Properties predicted by machine learning for known or invented materials (not simulated directly)

With ML-r2SCAN meta-GGA, we obtain for non-crystalline Ga74B26 (at.%) (remark: a learned potential made the glass; the modulus is about 15% above a fully relaxed glass's) a Young's modulus of 86 GPa.
Calculations on tetragonal TiV7S7I7Br2 (No. 81) with ML-r2SCAN meta-GGA yield a formation energy of -1.05 eV/atom.
With ML-HSE06 hybrid DFT, we obtain for tetragonal Cs2AuICl6 (No. 139) a predicted band gap of 1.45 eV.
With ML-r2SCAN meta-GGA, we obtain for amorphous HfO2 with a crystalline TaZrN2 overlayer (remark: a learned potential made the glass; this method failed a lab check) an effective work function of 4.29 eV.
With ML-r2SCAN meta-GGA, we obtain for tetragonal Ba4NaSmIClO12 (No. 82) a mean electron effective mass of 0.95 m_e.
Calculations on SnO(001) [P4/nmm] with a Pt2Si(112) [I4/mmm] overlayer with ML-r2SCAN+rVV10 (remark: this method failed a lab check) yield a work of separation of 1.30 J/m².
With ML-r2SCAN+rVV10, we obtain for Li3H9N3Cl2F (Pnnm) a formation energy of -1.06 eV/atom.
Calculations on monoclinic Ba2SiO4 (10-1) (No. 14) with ML-r2SCAN meta-GGA yield an ionization energy of 4.75 eV.
Calculations on monoclinic La14Mo5O36 (No. 5) with ML-DD-r2SCANH with spin-orbit coupling yield a predicted band gap of 4.61 eV.
With ML-HSE06 hybrid DFT, we obtain for orthorhombic ScGaO3 (No. 62) a static dielectric constant of 24.7.
Calculations on monoclinic CsRb2PaO4 (11-2) (No. 12) with ML-r2SCAN meta-GGA yield a surface energy of 0.36 J/m2.
Calculations on amorphous Si0.9Sr0.1O1.9 on top of 4H-SiC with ML-r2SCAN with hybrid band edges (remark: a learned potential made the glass; this method failed a lab check) yield an electron barrier of 2.74 eV.
With ML-r2SCAN+rVV10 with HSE06 band edges, we obtain for the FeCo(110) [Pm-3m]/AlSb(110) [F-43m] interface (remark: this method failed a lab check) an electron barrier of 0.80 eV.
With ML-r2SCAN meta-GGA, we obtain for amorphous SiO2/HfO2 with an oxide layer of 75% Mg and 25% W (remark: a learned potential made the glass; this method failed a lab check; the HfO2 is largely crystalline) a threshold shift of -0.258 V.
With ML-r2SCAN+rVV10 with HSE06 band edges, we obtain for S vacancy in ZnS (F-43m) (remark: further charges may be stable) a transition level above valence band (0/-1) of 2.95 eV.
With ML-r2SCAN+rVV10, we obtain for Lu2O3–HfO2–Ta2O5 glass (27.8 mol% Lu2O3, 49.6 mol% HfO2, 22.6 mol% Ta2O5) (remark: a learned potential made the glass) a Young's modulus of 121 GPa.